Learned estimates of DFT results

ML-r²SCAN gives a triclinic NaMo2O4(0 0 1) slab (No. 2) a valence band maximum below the vacuum level of 1.41 eV.

ML-r2SCAN+rVV10 predicts that the (11-20) surface of Ca4TeS3 (R3m) has a valence band maximum below the vacuum level of 4.86 eV.

ML-r²SCAN predicts that a monoclinic PbAuAsO4(0 1 0) slab (No. 13) has a valence band maximum below the vacuum level of 5.92 eV.

ML-r²SCAN predicts that a triclinic Ag4P2O7(1 -2 2) slab (No. 2) has a valence band maximum below the vacuum level of 6.07 eV.

ML-r²SCAN gives an orthorhombic CsYCdSe3(0 1 0) slab (No. 63) a valence band maximum below the vacuum level of 3.15 eV.

ML-r2SCAN+rVV10 gives an orthorhombic KTlBr4(1 0 1) slab (No. 19) a valence band maximum below the vacuum level of 6.96 eV.

ML-r2SCAN+rVV10 gives a tetragonal ordered Na0.2Rb0.8InSe2(1 0 0) slab (No. 140) a valence band maximum below the vacuum level of 5.67 eV.

ML-r²SCAN predicts that the (111) surface of ErPdSb (F-43m) (remark: 4f levels left out) has a valence band maximum below the vacuum level of 4.04 eV.